# ML estimates for possibly hypothetical materials

Ba4P2O(001) surface (I4/mmm, #139), from the bulk band edges / ML-r2SCAN+rVV10 / ionization potential 3.09 eV
HgO (mercuric oxide) (Fm-3m, #225), (100) face, from the bulk band edges / ML-HSE / ionization potential 6.03 eV